ML-r2SCAN+U predicts that LuBiTi2O7 (Ima2, #46) (absolute temperature 300 K) has a specific-heat-weighted anharmonic phonon linewidth in percent of frequency of 5.67.
ML-r2SCAN+U gives Ba2Nd2Mn4O11 (Cmmm, #65) (absolute temperature 300 K) a specific-heat-weighted anharmonic phonon linewidth in percent of frequency of 2.29.
ML-r2SCAN+rVV10 gives SrSnS3 (Pnma, #62) (absolute temperature 300 K) a specific-heat-weighted anharmonic phonon linewidth in percent of frequency of 2.23.
ML-r2SCAN meta-GGA gives SrPt2S3 (P4_12_12, #92) (absolute temperature 300 K) a specific-heat-weighted anharmonic phonon linewidth in percent of frequency of 3.12.
ML-r2SCAN meta-GGA predicts that Cd2Sb3I (C2/c, #15) (absolute temperature 300 K) has a specific-heat-weighted anharmonic phonon linewidth in percent of frequency of 3.32.
ML-r2SCAN+U gives Cu2CoBiO5 (Pnnm, #58) (absolute temperature 300 K) a specific-heat-weighted anharmonic phonon linewidth in percent of frequency of 2.23.
ML-r2SCAN meta-GGA predicts that TaAlCrSn2O10 (Pm, #6) (absolute temperature 300 K) has a specific-heat-weighted anharmonic phonon linewidth in percent of frequency of 1.62.
ML-r2SCAN meta-GGA predicts that LaMg2H7 (P4_12_12, #92) (absolute temperature 300 K) has a specific-heat-weighted anharmonic phonon linewidth in percent of frequency of 2.65.
ML-r2SCAN+rVV10 gives K3TlPr4Te8 (R-3m) (at 300 K) a specific-heat-weighted anharmonic phonon linewidth in percent of frequency of 2.08.
ML-r2SCAN meta-GGA gives BaC4O4 (barium squarate) (I4/mcm, #140) (absolute temperature 300 K) a specific-heat-weighted anharmonic phonon linewidth in percent of frequency of 2.99.
ML-r2SCAN+U gives Sr2TaMoO6 (P21/c) (at 300 K) a specific-heat-weighted anharmonic phonon linewidth in percent of frequency of 2.15.
ML-r2SCAN meta-GGA predicts that MgTa6O16 (Pmm2, #25) (absolute temperature 300 K) has a specific-heat-weighted anharmonic phonon linewidth in percent of frequency of 4.24.